Estimates for ideal, clean interfaces

{"compound": "film of calcium sulfide (100) (Fm-3m) on potassium sulfate (001) (Pnma)", "method": "ML-estimated r2SCAN+rVV10", "ideal work of separation [J/m²]": 0.3}
{"compound": "P63/mmc Mg(0001) on I-4 ZnGa2Se4(100)", "method": "ML-estimated r2SCAN+rVV10", "remark": "this method failed a lab check: work of separation", "ideal work of separation [J/m²]": 0.7}
{"compound": "Pnma Ni2Ge(100) on P21/m HfSe3(101)", "method": "ML-estimated r2SCAN+rVV10", "remark": "this method failed a lab check: work of separation", "ideal work of separation [J/m²]": 1.3}
{"compound": "film of Ta5N6(0001) (P6_3/mcm) on hafnium disilicide (010) (Cmcm)", "method": "ML-estimated r2SCAN+rVV10", "ideal work of separation [J/m²]": 3.1}
{"compound": "Fm-3m TbN(100) on Fd-3m Ge(111)", "method": "ML-estimated r2SCAN+rVV10", "ideal work of separation [J/m²]": 1.3}
{"compound": "film of cobalt(0001) (P6_3/mmc) on Cu3Au(110) (Pm-3m)", "method": "ML-estimated r2SCAN+rVV10", "ideal work of separation [J/m²]": 3}
{"compound": "gold(111) on top of niobium disilicide (0001)", "method": "ML-estimated r2SCAN+rVV10", "remark": "this method has passed no lab check, and failed one on pairs that react", "ideal work of separation [J/m²]": 2.7}
{"compound": "film of YGa2(10-11) (P6/mmm) on Ti2AlC(0001) (P6_3/mmc)", "method": "ML-estimated r2SCAN+rVV10", "ideal work of separation [J/m²]": 3.3}
{"compound": "film of Ta2Ni(211) (I4/mcm) on calcium(111) (Fm-3m)", "method": "ML-estimated r2SCAN+rVV10", "ideal work of separation [J/m²]": 2.4}
{"compound": "film of TbMg(110) (Pm-3m) on pentatitanium trisilicide (10-11) (P6_3/mcm)", "method": "ML-estimated r2SCAN+rVV10", "ideal work of separation [J/m²]": 2.3}
{"compound": "film of aluminum(111) (Fm-3m) on BaAgP(10-10) (P6_3/mmc)", "method": "ML-estimated r2SCAN+rVV10", "remark": "this method failed a lab check: work of separation", "ideal work of separation [J/m²]": 0.9}
{"compound": "I-42d MgSiAs2(110) on Fddd InOF(100)", "method": "ML-estimated r2SCAN+rVV10", "ideal work of separation [J/m²]": 2.5}
{"compound": "film of Pd7Se2(10-1) (P2_1/c) on titanium(0001) (P6_3/mmc)", "method": "ML-estimated r2SCAN+rVV10", "ideal work of separation [J/m²]": 4.6}
{"compound": "I41md TaP(001) on Pnnm PtO2(010)", "method": "ML-estimated r2SCAN+rVV10", "remark": "this method failed a lab check: work of separation", "ideal work of separation [J/m²]": 5.6}
{"compound": "P63mc CdS(10-10) on R-3m AgScO2(01-12)", "method": "ML-estimated r2SCAN+rVV10", "ideal work of separation [J/m²]": 0.9}
{"compound": "film of molybdenum(110) (Im-3m) on tungsten(100) (Im-3m)", "method": "ML-estimated r2SCAN+rVV10", "ideal work of separation [J/m²]": 6}
{"compound": "Pm-3m TiTc(111) on Pa-3 PdAs2(111)", "method": "ML-estimated r2SCAN+rVV10", "ideal work of separation [J/m²]": 4.7}
{"compound": "P63/mmc V2AlC(0001) on R-3m Ba3As2O8(0001)", "method": "ML-estimated r2SCAN+rVV10", "remark": "this method failed a lab check: work of separation", "ideal work of separation [J/m²]": 1.3}
{"compound": "P-43m Cu3VSe4(110) on R-3c LaAlO3(10-14)", "method": "ML-estimated r2SCAN+rVV10", "ideal work of separation [J/m²]": 1}
{"compound": "film of vanadium diboride (10-12) (P6/mmm) on Li2PdO2(011) (Immm)", "method": "ML-estimated r2SCAN+rVV10", "remark": "this method failed a lab check: work of separation", "ideal work of separation [J/m²]": 2.1}
{"compound": "film of PrMg(110) (Pm-3m) on PrHg(111) (Pm-3m)", "method": "ML-estimated r2SCAN+rVV10", "ideal work of separation [J/m²]": 1.8}
{"compound": "film of yttrium tetraboride (001) (P4/mbm) on platinum dioxide (110) (Pnnm)", "method": "ML-estimated r2SCAN+rVV10", "remark": "this method failed a lab check: work of separation", "ideal work of separation [J/m²]": 5.5}
{"compound": "film of tin(101) (I4_1/amd) on TiRe(100) (Pm-3m)", "method": "ML-estimated r2SCAN+rVV10", "ideal work of separation [J/m²]": 4}
{"compound": "film of potassium antimonide (0001) (P6_3/mmc) on SmSI(0001) (R-3m)", "method": "ML-estimated r2SCAN+rVV10", "ideal work of separation [J/m²]": 0.4}
{"compound": "film of Nb3B2(110) (P4/mbm) on titanium digermanide (010) (Fddd)", "method": "ML-estimated r2SCAN+rVV10", "ideal work of separation [J/m²]": 3.4}
{"compound": "film of ThNiSn(110) (F-43m) on silver sulfate (011) (Fddd)", "method": "ML-estimated r2SCAN+rVV10", "ideal work of separation [J/m²]": 1.9}
{"compound": "film of tetrapalladium sulfide (110) (P-42_1c) on thallium chloride (100) (Pm-3m)", "method": "ML-estimated r2SCAN+rVV10", "remark": "this method failed a lab check: work of separation", "ideal work of separation [J/m²]": 1.1}
{"compound": "film of Nb3Au(100) (Pm-3n) on tantalum diboride (0001) (P6/mmm)", "method": "ML-estimated r2SCAN+rVV10", "ideal work of separation [J/m²]": 5}
{"compound": "film of dizirconium silicide (001) (I4/mcm) on copper(111) (Fm-3m)", "method": "ML-estimated r2SCAN+rVV10", "ideal work of separation [J/m²]": 3.4}
{"compound": "yttrium(0001) on top of vanadium nitride (110)", "method": "ML-estimated r2SCAN+rVV10", "remark": "this method has passed no lab check, and failed one on pairs that react", "ideal work of separation [J/m²]": 3.8}
{"compound": "film of iron platinum (001) (P4/mmm) on Ta3Al2C(100) (P4_132)", "method": "ML-estimated r2SCAN+rVV10", "ideal work of separation [J/m²]": 4.5}
{"compound": "P-31m CdAs2O6(10-10) on P-3m1 Pd3P2S8(0001)", "method": "ML-estimated r2SCAN+rVV10", "ideal work of separation [J/m²]": 0.1}